A fitted model's guesses for known or invented materials (not first-principles results)

With ML-DFT-r2SCAN, we obtain for tetragonal YCuOS (P4/nmm, #129) (remark: without LO-TO splitting) a highest optical phonon frequency at Γ of 544 cm⁻¹.